formula	space group	case	functional	remark	result
Fe<sub>2</sub>ScSbS<sub>5</sub>	P2<sub>1</sub>/m, no. 11	-	ML-HSE06+D3	-	estimated band gap E<sub>g</sub> 1.56 eV
K<sub>3</sub>LiMgP<sub>14</sub>	P-1, no. 2	-	ML-r²SCAN	-	static dielectric constant κ 9.3
a-Y<sub>40</sub>Mg<sub>21</sub>Ta<sub>14</sub>Si<sub>25</sub>	-	-	ML-r²SCAN	a learned potential made the glass	mass density ρ<sub>m</sub> 5.05 g/cm3
Sr<sub>2</sub>PtTiO<sub>6</sub>	P2<sub>1</sub>/c, no. 14	N substitutional on O	ML-r2SCAN with HSE06 band edges	further charges may be stable	charge-state transition level (−1/0) referenced to the VBM 1.56 eV
Fr<sub>3</sub>Rb<sub>2</sub>Mn<sub>2</sub>Re<sub>3</sub>O<sub>20</sub>	F-43m, no. 216	-	ML-r²SCAN	-	effective mass (holes) 18.8 m0
non-crystalline 81SiO<sub>2</sub>·14PbO·5TiO<sub>2</sub>	-	-	ML-r2SCAN with HSE06's shift	a learned potential made the glass; this method failed a lab check	estimated E<sub>g</sub> (Tauc) 4.72 eV
SrVO<sub>2</sub>(SeO<sub>3</sub>)F	Pbca, no. 61	Br substitutional on O	ML-HSE06	further charges may be stable	charge-state transition level (−1/0) referenced to the VBM 3.59 eV
Ag(111) on PbWO4(001) (scheelite structure)	-	-	ML-r2SCAN+rVV10 with HSE06 band edges	-	Schottky barrier height for electrons 1.20 eV
Rb<sub>2</sub>Si<sub>3</sub>TeO<sub>10</sub>	P6<sub>3</sub>/mmc, no. 194	-	ML-r²SCAN	-	electronic part of the relative permittivity (ε<sub>el</sub>) 2.60
GeMnCsRh	F-43m, no. 216	-	ML-r²SCAN	-	shear modulus 17.5 GPa
non-crystalline 52.3HfO<sub>2</sub>·34.1WO<sub>3</sub>·13.6La<sub>2</sub>O<sub>3</sub>	-	-	ML-r2SCAN+rVV10	a learned potential made the glass	formation energy per atom (E<sub>form</sub>) -3.22 eV per atom
hexagonal InGaO<sub>3</sub>(11-20) covered by hexagonal ZnO(10-10)	-	-	ML-r2SCAN+rVV10 with HSE06 band edges	-	barrier height for holes going from ZnO to InGaO<sub>3</sub> 0.61 eV
(02-21)-oriented Ta<sub>2</sub>PdBe<sub>3</sub> surface	R-3m, no. 166	-	ML-r²SCAN	-	electron work function 4.31 eV
Pb<sub>2</sub>YScO<sub>5</sub>	Cmc2<sub>1</sub>, no. 36	-	ML-r²SCAN	-	average electron effective mass 0.53 m0
Ba<sub>3</sub>CdO<sub>4</sub>	R-3c, no. 167	-	ML-r²SCAN	-	shear modulus 32.7 GPa
1L-WSi<sub>2</sub>N<sub>4</sub> contacted by TiC(100)	-	-	ML-r2SCAN+rVV10 with HSE06 band edges	this method failed a lab check	Schottky barrier height for electrons 1.39 eV
NbTe<sub>3</sub> bilayer	-	-	ML-r2SCAN+rVV10	this method failed a lab check	W<sub>sep</sub> 0.409 J/m2
ScAsO3	Pnma	-	ML-r²SCAN	-	shear modulus 75 GPa
ordered RuAs<sub>0.5</sub>P<sub>1.5</sub>	Pm, no. 6	-	ML-r²SCAN	-	average electron effective mass 0.77 m0
fcc Ag(111)/cubic SnTe(100) contact	-	-	ML-r2SCAN+rVV10 with HSE06 band edges	this method failed a lab check	Schottky barrier height for electrons 0.23 eV
CrZrO<sub>4</sub>	P2<sub>1</sub>, no. 4	vacancy on the Zr sublattice	ML-HSE06	further charges may be stable	charge-state transition level (−1/0) referenced to the VBM 0.83 eV
interface of SrSnO<sub>3</sub> with Sr<sub>0.5</sub>Ba<sub>0.5</sub>HfO<sub>3</sub>, pseudomorphic on PrScO<sub>3</sub>(001)	-	-	an ML model of a dielectric-dependent hybrid with spin–orbit coupling	this method failed a lab check	barrier height for electrons going from SrSnO<sub>3</sub> to Ba<sub>0.5</sub>Sr<sub>0.5</sub>HfO<sub>3</sub> 1.86 eV
non-crystalline 82ZnO·18SiO<sub>2</sub>	-	-	ML-r2SCAN+rVV10	a learned potential made the glass	mass density ρ<sub>m</sub> 4.83 g/cm3
Mg2Be3Zn4S9	I-42m	Zn vacancy	ML-r2SCAN+rVV10 with HSE06 band edges	further charges may be stable	charge-state transition level (−1/0) referenced to the VBM 1.12 eV
interface of In<sub>0.0625</sub>Ga<sub>0.9375</sub>As<sub>0.75</sub>P<sub>0.25</sub> with In<sub>0.375</sub>Al<sub>0.625</sub>As<sub>0.75</sub>Sb<sub>0.25</sub>, pseudomorphic on GaAs<sub>0.125</sub>Sb<sub>0.875</sub>(110)	-	-	ML-HSE06 with spin–orbit coupling	this method failed a lab check	barrier height for electrons going from In<sub>0.0625</sub>Ga<sub>0.9375</sub>As<sub>0.75</sub>P<sub>0.25</sub> to In<sub>0.375</sub>Al<sub>0.625</sub>As<sub>0.75</sub>Sb<sub>0.25</sub> 0.71 eV
MgSc2S4	Fd-3m	Sc and Mg on each other's sites, charge: 0	ML-r²SCAN	-	formation energy of a close antisite pair 1.26 eV
Y7CS5	Cmcm	-	ML-r²SCAN	-	intraband plasma frequency 2.58 eV
LiMg8Ge4	Pm-3m	(210) surface	ML-r²SCAN	-	electron work function 3.65 eV
YZr<sub>4</sub>N<sub>4</sub>	Cm, no. 8	-	ML-r2SCAN+rVV10	-	estimated band gap E<sub>g</sub> 0.00 eV
FeP<sub>2</sub>	Pnnm, no. 58	-	ML-evGW0	-	estimated band gap E<sub>g</sub> 0.86 eV
CaHfAu<sub>2</sub>	P4/mmm, no. 123	-	ML-r²SCAN	-	intraband plasma frequency 4.83 eV
Sc<sub>3</sub>CuGa<sub>2</sub>	P-3m1, no. 164	-	ML-r²SCAN	-	formation energy per atom -0.56 eV per atom